According to ML-r2SCAN, amorphous Si₃₂.₃₉Mg₆.₃₂La₀.₇₉O₃₆.₉N₂₃.₅₉ (remark: a learned potential made the glass) has an energy of formation of -2.13 eV/atom.
At the ML-r2SCAN level, amorphous Si₂₃.₆Y₁₄.₅O₄₇.₆N₁₄.₂ (remark: a learned potential made the glass) shows an energy of formation of -2.79 eV/atom.
According to ML-r2SCAN+D3, amorphous Ge23S56Se21 (remark: a learned potential made the glass) has an energy of formation of -0.15 eV/atom.
At the ML-r2SCAN level, amorphous Sr58La31Ge11 oxide (remark: a learned potential made the glass) shows an energy of formation of -2.96 eV/atom.
According to ML-r2SCAN, amorphous Al50Sc24Si20Y6 oxide (remark: a learned potential made the glass) has an energy of formation of -3.26 eV/atom.
At the ML-r2SCAN+D3 level, amorphous Ge27As12Se61 (remark: a learned potential made the glass) shows an energy of formation of -0.13 eV/atom.
At the ML-r2SCAN+D3 level, amorphous germanium-arsenic-sulfur (8 at.% Ge, 23 at.% As and 69 at.% S) (remark: a learned potential made the glass) shows an energy of formation of -0.09 eV/atom.
According to ML-r2SCAN, amorphous Si₁₇.₁Ta₁₁La₆.₂O₅₅.₂N₁₀.₅ (remark: a learned potential made the glass) has an energy of formation of -2.74 eV/atom.
At the ML-r2SCAN level, amorphous Sb69Al24Y7 oxynitride with 19% N (remark: a learned potential made the glass) shows an energy of formation of -1.82 eV/atom.
According to ML-r2SCAN+D3, amorphous gallium-arsenic-tellurium-selenium (8 at.% Ga, 16 at.% As, 54 at.% Te and 22 at.% Se) (remark: a learned potential made the glass) has an energy of formation of -0.02 eV/atom.
At the ML-r2SCAN level, amorphous Y₂₀.₃Al₁₄.₅Sc₆.₆O₅₁.₆N₇ (remark: a learned potential made the glass) shows an energy of formation of -3.21 eV/atom.
According to ML-r2SCAN, amorphous As54Al46 oxynitride with 36% N (remark: a learned potential made the glass) has an energy of formation of -1.84 eV/atom.
At the ML-r2SCAN level, amorphous Sb64Ga27Ti9 oxynitride with 32% N (remark: a learned potential made the glass) shows an energy of formation of -1.44 eV/atom.
At the ML-r2SCAN level, amorphous Si₂₈.₈Al₃.₁La₂.₄O₆₅.₈ (remark: a learned potential made the glass) shows an energy of formation of -2.99 eV/atom.
According to ML-r2SCAN, amorphous Si₂₇Ta₈.₅O₄₂.₅N₂₁.₉ (remark: a learned potential made the glass) has an energy of formation of -2.17 eV/atom.
At the ML-r2SCAN+D3 level, amorphous Te21Se79 (remark: a learned potential made the glass) shows an energy of formation of 0.09 eV/atom.
According to ML-r2SCAN+D3, amorphous silicon-arsenic-antimony-tellurium-sulfur (14 at.% Si, 31 at.% As, 13 at.% Sb, 13 at.% Te and 29 at.% S) (remark: a learned potential made the glass) has an energy of formation of -0.17 eV/atom.
At the ML-r2SCAN+D3 level, amorphous germanium-silicon-antimony-selenium (38 at.% Ge, 6 at.% Si, 17 at.% Sb and 39 at.% Se) (remark: a learned potential made the glass) shows an energy of formation of -0.07 eV/atom.
At the ML-r2SCAN+D3 level, amorphous Sb18Ge20Se54S8 (remark: a learned potential made the glass) shows an energy of formation of -0.19 eV/atom.
According to ML-r2SCAN, amorphous Al₂₈.₇Si₁₁.₁O₅₀N₁₀.₂ (remark: a learned potential made the glass) has an energy of formation of -2.70 eV/atom.
According to ML-r2SCAN, amorphous Si₃₀.₆Sr₄.₂O₆₅.₃ (remark: a learned potential made the glass) has an energy of formation of -2.96 eV/atom.
According to ML-r2SCAN, amorphous Ge₂₆.₄Ta₇O₅₉.₃N₇.₃ (remark: a learned potential made the glass) has an energy of formation of -2.11 eV/atom.
At the ML-r2SCAN+D3 level, amorphous germanium-silicon-sulfur (30 at.% Ge, 22 at.% Si and 48 at.% S) (remark: a learned potential made the glass) shows an energy of formation of -0.29 eV/atom.
At the ML-r2SCAN level, amorphous Ge₂₅.₆Al₁₃.₈O₃₈.₂N₂₂.₄ (remark: a learned potential made the glass) shows an energy of formation of -1.81 eV/atom.